Machine-learning estimates for known or invented materials (not calculations).

When the rock salt-type NaCl(001)/Tl(0001) interface is calculated with ML-r²SCAN+rVV10 with HSE06 band edges, the φ$_{Bn}$ is 2.5 eV.
When Rh(001) on MgF2(100) (rutile structure) is calculated with ML-r²SCAN+rVV10 with HSE06 band edges, the φ$_{Bn}$ is 3.2 eV.
We ran ML-r²SCAN+rVV10 with HSE06 band edges on the thortveitite-type Sc$_{2}$Si$_{2}$O$_{7}$(111)/Ir(111) interface and found that its φ$_{Bn}$ is 2.7 eV.
We ran ML-r²SCAN+rVV10 with HSE06 band edges on the antifluorite-type Na$_{2}$O(111)/Ni(111) interface and found that its φ$_{Bn}$ is 2.5 eV.
When the X2 oxyorthosilicate-type Y$_{2}$SiO$_{5}$(−111)/TiAl(101) interface is calculated with ML-r²SCAN+rVV10 with HSE06 band edges, the φ$_{Bn}$ is 2.2 eV.
We ran ML-r²SCAN+rVV10 with HSE06 band edges on the matlockite-type LaOBr(001)/Rh(001) interface and found that its φ$_{Bn}$ is 1.7 eV.
We ran ML-r²SCAN+rVV10 with HSE06 band edges on the berlinite-type AlPO$_{4}$(10−12)/Na(110) interface and found that its φ$_{Bn}$ is 1.5 eV.
We ran ML-r²SCAN+rVV10 with HSE06 band edges on the X1 oxyorthosilicate-type La$_{2}$SiO$_{5}$(100)/Nb(110) interface and found that its φ$_{Bn}$ is 1.8 eV.
When the fluorite-type ThO$_{2}$(111)/Re(0001) interface is calculated with ML-r²SCAN+rVV10 with HSE06 band edges, the φ$_{Bn}$ is 2.3 eV.
When the Sn-terminated orthorhombic perovskite-type CaSnO$_{3}$(010)/Sn(100) interface is calculated with ML-r²SCAN+rVV10 with HSE06 band edges, the φ$_{Bn}$ is 1.1 eV.
When the fluorite-type ThO$_{2}$(111)/Au(001) interface is calculated with ML-r²SCAN+rVV10 with HSE06 band edges, the φ$_{Bn}$ is 3.2 eV.
When the rock salt-type NaCl(110)/CoAl(110) interface is calculated with ML-r²SCAN+rVV10 with HSE06 band edges, the φ$_{Bn}$ is 2.6 eV.